Estimates, from a fitted model

For each compound: ML-estimated band gap [eV]; ML-estimated indentation hardness [GPa]; ML-estimated bulk modulus [gigapascals]
Rb0.77Al0.23CuS2: 1.57 1.7 30.4
NaP2I3O13: 4.15 3.3 35.8
ErAs3O4F4: 4.62 2.3 23.7
CsSmGeTe4 [P2_12_12_1, no. 19]: 1.10 1.6 16.5
Li0.75K0.25MgP: 2.04 4.6 45.4
Cu2.1Zn1.04Ge0.477Sn0.053Si0.43Se4: 1.55 3.1 69
MgPb2O3: 2.67 3.3 40.0
CdInAsS: 1.07 2.5 58